{"formula": "Al1 Ba1 Pt1 Si2", "sg": "Imm2", "xc": "ML-DFT-r2SCAN", "bulk modulus divided by modulus of rigidity": 1.7}